Approximate values: calculated results with some random noise added.

Within the approximate HSE06 approximation, the E(impurity at interface) − E(impurity in bulk Si) for C in place of Ge or Si at the interface of Si0.5Ge0.5 on Si(001) (1.69×10¹⁴ per cm²) (remark: the alloy is an ordered stand-in) takes the value about -0.05 eV.
The approximate r2SCAN+rVV10 with HSE06 band edges valence-band edge of MnS above that of AlGaN2 for Fm-3m MnS(100) on Pmc21 AlGaN2(010) [wurtzite (10-10)] is about 2.0 eV.
The energy of the highest saddle point for an impurity jump that approximate r2SCAN assigns to aluminum-vacancy-assisted migration of aluminum-site calcium in corundum Al2O3 (-4 charge state) (remark: 2 of the search's elastic bands or relaxations gave no result, which could hide a lower path; The guest and the vacancy have formal charges of one sign, so they may repel, and be kept together only by the definition) is about 2.43 eV.
Note on titanium-vacancy-assisted migration of titanium-site silicon in rutile TiO2 (-4 charge state): migration energy (Em) for three-dimensional transport with approximate HSE06 is about 1.7 eV.
Approximate r2SCAN puts the metastable (+1/0) charge transition level above the VBM for interstitial Cu in α-Al2O3 (R-3c) at about 7.05 eV.
At the approximate r2SCAN+rVV10 with HSE06 band edges level, the valence-band edge of PbClF above that of PrOI for the tetragonal PbClF(001)/tetragonal PrOI(001) interface (remark: 4f levels left out) is about -0.67 eV.
Estimated conduction-band edge of Bi2Se3 above that of SnS for a Bi2Se3/SnS heterobilayer (remark: unreliable, as it has next to no gap) (approximate r2SCAN+rVV10 with HSE06 band edges): about -2.33 eV.
We consider the nitrogen–platinum complex (N_Si–Pt_Si) in diamond cubic Si, for which the approximate HSE06 pair binding energy for neutral defects (energy cost of separating the pair) is 1.1 eV.
Approximate r2SCAN predicts the pair binding energy for Ti_Hf^-2 + V_O^0 → (Ti_Hf–V_O)^-2 (energy cost of separating the pair) for the titanium–vacancy complex (Ti_Hf–V_O) in HfO2 (Pca21) to be about 0.20 eV.
The entry for the InSb/In0.9375Ga0.0625As0.125Sb0.875 interface on InAs0.125Sb0.875(001) (remark: a layer has next to no gap) records the approximate HSE06+SOC conduction-band edge of In0.9375Ga0.0625As0.125Sb0.875 above that of InSb as -0.22 eV.
In the approximate r2SCAN with hybrid band edges description of the amorphous Ge0.9Al0.1O1.95/InAs heterojunction (remark: a learned potential made the glass; this method failed its lab check), the valence-band edge of InAs above that of Ge0.9Al0.1O1.95 is 4.3 eV.
